# Learned estimates of DFT results (not calculations)

## Fr2VBr5F (I4mm)
ML-r²SCAN+U+rVV10 results
E_f: -1.7 eV/atom

## Y2ScMg (P4mm)
ML-r²SCAN results
E_f: 0.0 eV/atom

## Hf3Ta9C6N2 (P-62m)
ML-r²SCAN+D4 results
E_f: -1.0 eV/atom

## Ta4TiNb2AuC5 (Cmcm)
ML-r²SCAN results
E_f: -0.7 eV/atom